Predictions of a model fitted to DFT for known or invented materials

CaFe2O4-type BaGd<sub>2</sub>O<sub>4</sub>; ML-r2SCAN+U; compression modulus 114 GPa
non-crystalline In<sub>0.92</sub>P<sub>0.08</sub>O<sub>1.58</sub>; ML-r²SCAN (remark: a learned potential made the glass); ε(0) 15.4
H28 Lu14 O16 Si1 Sr7 [I4/mmm, tetragonal]; ML-HSEsol (remark: without LO-TO splitting); highest-frequency Γ mode without LO–TO splitting 1822 1/cm
strontium arsenate (Sr<sub>3</sub>(AsO<sub>4</sub>)<sub>2</sub>) [P2<sub>1</sub>/c, monoclinic]; ML-r²SCAN; m<sub>h</sub>* 12.2 m0